These notes report only estimates from a machine-learned model of what the named methods would give, not calculations or measurements. Some random noise has been added.

At the ML-HSE06 level, the binding energy of the complex for neutral defects (positive if bound) for the (Ti_C–Au_i) defect complex in diamond (carbon) is 2.5 eV.
The ML-HSE06 functional places the binding energy (positive if they attract) (between neutral defects) for Sb on O's site next to interstitial Fe in alpha-SnO (P4/nmm) at 0.5 eV.
Based on ML-HSE06, the E<sub>b</sub> (neutral defects, energy released on pairing) for a substitutional calcium impurity at the beryllium site adjacent to a ruthenium interstitial (Ca<sub>Be</sub>–Ru<sub>i</sub>) in wurtzite beryllium oxide is estimated at about 1.25 eV.
Note that the ML-HSE06 neutral-state binding energy for the 1NN complex of substitutional Nb on the W site with the Bi-on-Se substitution in single-layer WSe2 is 0.38 eV.
The binding energy E$_b$ for neutral defects (energy cost of separating the pair) obtained with ML-HSE06 for the Fe$_\text{i}$-Sb$_\text{O}$ associate in α-SnO is 1.1 eV.
Note that the ML-HSE06 E_bind (energy cost of separating the pair) for neutral defects for the complex formed by a carbon interstitial and a tantalum interstitial (C_i–Ta_i) in rutile GeO2 is 1.64 eV.
Q: What is the ML-HSE06 binding energy (positive if they attract) (between neutral defects) for the (V_O + Hf_Mg) complex in B1 magnesium oxide? A: 1.34 eV.
Result for an antimony–molybdenum defect pair (Sb_As–Moᵢ) in AlAs, ML-HSE06 level, complex binding energy (neutral pair from neutral constituents, positive = bound): 0.51 eV.
We report the ML-HSE06 binding energy of the complex (isolated defects minus complex) for neutral pair from neutral constituents for the Br-La pair (Br(O)–La(In)) in InGaZnO4 (P2/m, ordered alloy phase) as 0.3 eV.
What does ML-HSE06 give for the pair binding energy for neutral pair from neutral constituents (positive means attraction) of the As_N–V_N pair in disilicon dinitride oxide (Si2N2O) (Cmc21, No. 36)? 1.4 eV.
Property: pairing energy (positive = bound) for neutral pair from neutral constituents; system: a Sn substitutional on Ga next to a Ru substitutional on Ga in gallium phosphide; ML-HSE06 value: about 0.4 eV.
We report the ML-HSE06 binding energy of the complex for neutral defects (isolated defects minus complex) for the V(N)-Y(Si) associate in Si2N2O (Cmc21) as about 3.4 eV.
If you need the binding energy of the complex (neutral pair from neutral constituents, positive = bound) for the Cl–Fe complex (Clᵢ–Fe(Zn)) in ZnTe, ML-HSE06 gives about 2.5 eV.
As for the nearest-neighbour configuration of the Al-on-Mo substitution and Ba substituting for Mo in single-layer MoSe2, the binding energy (energy released when two neutral defects form a neutral pair) with ML-HSE06 comes out at about 1.4 eV.
This section concerns the Sr–Pd complex (Sr_Zn–Pd_i) in ZnTe (F-43m, cubic), whose pair binding energy (positive if bound) for neutral defects in ML-HSE06 is 0.3 eV.
For one Sn atom in place of a host W atom and Be occupying one W site side by side in single-layer WS2, ML-HSE06 gives the complex binding energy (sum of the two neutral formation energies minus that of the neutral pair) as 1.3 eV.
If you need the binding energy Eb (isolated defects minus complex) for neutral pair from neutral constituents for Ta on Ti's site next to interstitial Ti in rutile TiO2 (P42/mnm), ML-HSE06 gives about -0.6 eV.
